# ML estimates for known or invented materials

When non-crystalline 67Ta$_{2}$O$_{5}$·11.6Al$_{2}$O$_{3}$·21.4TeO$_{2}$ is calculated with ML-r2SCAN+rVV10 (remark: a learned potential made the glass), the formation energy is -2.83 eV/atom.
We ran ML-r2SCAN+rVV10 on non-crystalline Zr$_{0.4}$Hf$_{0.39}$Al$_{0.21}$O$_{1.756}$N$_{0.092}$ (remark: a learned potential made the glass) and found that its formation energy is -3.49 eV/atom.
When non-crystalline Si$_{71}$N$_{12}$H$_{17}$ (2.150 g/cc) is calculated with ML-r2SCAN+rVV10 (remark: a learned potential made the glass), the formation energy is 0.00 eV/atom.
We ran ML-r2SCAN+rVV10 on amorphous Ti48Al33Ge19 oxide (remark: a learned potential made the glass) and found that its formation energy is -2.95 eV/atom.